- monoclinic Cs₄P₂O₆ [P2₁/c, No. 14]: ML-r2SCAN+rVV10 CBM effective mass 1.0 m_e
- In0.4375Al0.5625As/In0.75Al0.25P on InP(001): ML-HSE06+SOC (remark: this method failed a lab check) VBO (first layer relative to the second layer) 0.2 eV
- glassy (MgO)₀.₄₈₇(PbO)₀.₄₅₅(Ta₂O₅)₀.₀₅₈: an ML model of a learned potential ρ_mass 5.1 g/cm3
- I4₁/amd Mg₂NF(001) on top of P6₃/mmc SrIn₂P₂(0001): ML-r2SCAN+rVV10 (remark: this method failed a lab check) separation work 0.9 J/m²
- monoclinic Cu₅Nd₅O₁₃ [P2/m, No. 10]: ML-HSE (remark: 4f levels left out) predicted E_gap 0.1 eV
- Fe(110)/corundum-type In₂O₃(112̄0) interface: ML-r2SCAN+rVV10 (remark: this method failed a lab check) ideal work of separation (W_sep) 2.6 J/m²
- HgMgSe (Hg fraction 0.5)/In₀.₈₇₅Ga₀.₁₂₅As₀.₈₇₅Sb₀.₁₂₅, strained to InP (001): ML-HSE06+SOC (remark: this method failed a lab check) VBO (first layer relative to the second layer) -1.0 eV
- β-(Al₀.₆₂₅Ga₀.₃₇₅)₂O₃/β-(Al₀.₇₅Ga₀.₂₅)₂O₃, strained to β-Ga₂O₃ (010): an ML model of a dielectric-dependent hybrid+SOC (remark: this method failed a lab check) VBO (first layer relative to the second layer) 0.1 eV
- monoclinic In₂Sr₂O₅ [C2/m, No. 12], O self-interstitial (Oᵢ): ML-r2SCAN with HSE06 band edges (remark: further charges may be stable) donor level (+/0) above Ev 0.6 eV
- triclinic Si₃₉BC₃₉P [P1, No. 1]: ML-r²SCAN compression modulus 227 GPa
- monoclinic RuSr₂K₃O₆ [C2/m, No. 12], Ru self-interstitial (Ruᵢ): ML-HSE (remark: further charges may be stable) donor level (+/0) above Ev 2.2 eV
- monoclinic AgHf₂P₂N [C2/m, No. 12]: ML-r²SCAN formation energy -1.0 eV atom⁻¹
- Mg2TeS [I-42d]: ML-r²SCAN static dielectric constant ε0 7
- PbTiO₃/YAl₀.₅Lu₀.₅O₃, strained to SrTiO₃ (001): an ML model of a dielectric-dependent hybrid+SOC (remark: this method failed a lab check) VBO (first layer relative to the second layer) 1.0 eV
- monoclinic TiGaInF₆ [C2, No. 5], temp. 300 K: ML-r2SCAN+U lattice thermal conductivity κl in the absence of isotopic disorder 0.6 W m-1 K-1
- Tl2CuP2O7 [P-1]: ML-GW (G0W0 from r2SCAN) predicted E_gap 3.7 eV